# Learned estimates of DFT results for real and hypothetical materials (not calculations)

ML-r²SCAN+rVV10 run on melt-quenched amorphous W–Al–O–N (23.1 at.% W, 9.4 at.% Al, 35.8 at.% O and 31.7 at.% N) (remark: a learned potential made the glass) finished: Young's modulus = 116 GPa
ML-DFT-r2SCAN run on tetragonal Ni4Pd6Te (space group P4/mmm) finished: estimated band gap = 0.00 eV
ML-r²SCAN and r²SCAN+rVV10 run on monoclinic palladium selenite (PdSeO3) (space group P2_1/m) finished: static dielectric constant = 6.6
ML-DFT-r2SCAN run on cubic NiIrSi (111) surface (space group F-43m) finished: work function = 4.96 eV